# Neural-network predictions for real and hypothetical materials

When a Sn(100) contact to 1L-ZrS3 is calculated with ML-r2SCAN+rVV10 with HSE06 band edges (remark: this method failed a lab check), the n-type Schottky barrier height is 0.1 eV.
We ran ML-r2SCAN+rVV10 with HSE06 band edges on a Ti(0001) contact to 1L-ZrSe3 (remark: this method failed a lab check) and found that its n-type Schottky barrier height is 0.1 eV.
When a Ti(11-20) contact to 1L-arsenene is calculated with ML-r2SCAN+rVV10 with HSE06 band edges (remark: this method failed a lab check), the n-type Schottky barrier height is 1.4 eV.
When an Al(111) contact to 1L-MoSSe (S side down) is calculated with ML-r2SCAN+rVV10 with HSE06 band edges (remark: this method failed a lab check), the n-type Schottky barrier height is 0.3 eV.
We ran ML-r2SCAN+rVV10 with HSE06 band edges on an Ag(111) contact to 1L-HfS2 (remark: this method failed a lab check) and found that its n-type Schottky barrier height is 0.2 eV.
We ran ML-r2SCAN+rVV10 with HSE06 band edges on a W(110) contact to 1L-GaSe (remark: this method failed a lab check) and found that its n-type Schottky barrier height is 1.1 eV.
When a TaN(110) contact to 1L-WSSe (S side down) is calculated with ML-r2SCAN+rVV10 with HSE06 band edges (remark: this method failed a lab check), the n-type Schottky barrier height is 0.5 eV.
We ran ML-r2SCAN+rVV10 with HSE06 band edges on a Pt(100) contact to 1L-h-BN (remark: this method failed a lab check) and found that its n-type Schottky barrier height is 3.9 eV.
We ran ML-r2SCAN+rVV10 with HSE06 band edges on an Os(0001) contact to 1L-TiS3 (remark: this method failed a lab check) and found that its n-type Schottky barrier height is 0.1 eV.
When an Ir(111) contact to 1L-α-In2Se3 (octahedral In down) is calculated with ML-r2SCAN+rVV10 with HSE06 band edges (remark: this method failed a lab check), the n-type Schottky barrier height is -0.3 eV.
When an In(001) contact to 1L-WSi2N4 is calculated with ML-r2SCAN+rVV10 with HSE06 band edges (remark: this method failed a lab check), the n-type Schottky barrier height is 0.9 eV.
When a TiS2 contact to 1L-MoSi2N4 is calculated with ML-r2SCAN+rVV10 with HSE06 band edges (remark: this method failed a lab check), the n-type Schottky barrier height is 1.9 eV.